The material of interest, Si0.99In0.01Se2, has an ML-estimated band gap of 1.8 eV.